Machine-learning estimates, not calculations

According to ML-predicted r²SCAN, diffusion of interstitial Ti in BeO (P6₃mc) (wurtzite, charge state +2) has a migration barrier of 1.28 eV.
According to surrogate HSE06, diffusion of interstitial F in TiO₂ (P4₂/mnm) (rutile, charge state +1) has a migration barrier of 1.98 eV.
According to estimated r²SCAN, the P–vacancy pair moving on the O sublattice in Al₂O₃ (R-3c) (corundum, charge state -1) has a migration barrier of 4.81 eV.
At the surrogate r²SCAN level, diffusion of interstitial Zr in GaN (charge state +2) shows a migration barrier of 1.8 eV.